Formula; Space group; Theory; Bulk modulus B [GPa]
Pt4NiTi; Cmmm, No. 65; ML-r2SCAN meta-GGA; 248